ML-r2SCAN meta-GGA predicts that B4 Zr1 [P4/mbm] has an rms Fermi velocity ⟨v_F²⟩^(1/2) of 6.71 ×10⁵ m/s.